Approximate values from a learned model for materials that may not exist (not calculations):

We ran ML-DFT-r2SCAN on V$_{3}$B$_{2}$/CdTe (001) and found that its areal energy density of the interface is 1.75 J/m².

We ran ML-DFT-r2SCAN on a single molybdenum impurity atom in Nb (Im$\bar{3}$m, #229) and found that its heat of solution ΔH$_{sol}$ from the pure element is -0.27 eV.